Neural-network predictions for materials that may not exist (not calculations):

## crystalline Ti₃Pt/HfO₂ interface, with 7 interfacial O atoms per nm²
ML-r²SCAN results
remark: a learned potential made the glass
work of adhesion W_ad for rigid separation: 3.9 J m-2

## largely disordered MnCo/ZrO₂ interface, with 7 interfacial O atoms per nm²
ML-r²SCAN results
remark: a learned potential made the glass
work of adhesion W_ad for rigid separation: 2.7 J m-2

## Os₃Mg/HfO₂ interface
ML-r²SCAN results
remark: a learned potential made the glass
work of adhesion W_ad for rigid separation: 2.7 J m-2

## Zn3Y on amorphous Al2O3
ML-r²SCAN results
remark: a learned potential made the glass
work of adhesion W_ad for rigid separation: 2.0 J m-2

## crystalline Re₃Pb/HfSiO₄ interface
ML-r²SCAN results
remark: a learned potential made the glass
work of adhesion W_ad for rigid separation: 0.4 J m-2

## Be₃Hf/HfO₂ interface, with 4.5 interfacial O atoms per nm²
ML-r²SCAN results
remark: a learned potential made the glass
work of adhesion W_ad for rigid separation: 3.5 J m-2

## crystalline MoTiC2 on amorphous ZrO2
ML-r²SCAN results
remark: a learned potential made the glass
work of adhesion W_ad for rigid separation: 1.5 J m-2

## crystalline MgMo on amorphous HfO2 with 2 O/nm² between them
ML-r²SCAN results
remark: a learned potential made the glass
work of adhesion W_ad for rigid separation: 3.0 J m-2